Ni4TiO6 (space group R-3c) | ML-r²SCAN0 | static dielectric constant 16.1
Mg5Si2Ge3P10 (space group Pmm2), temperature: 300 | ML-r2SCAN meta-GGA | mean lattice thermal conductivity with one isotope of each element at 300 K by the Boltzmann equation in r2SCAN 20.3 W/(m K)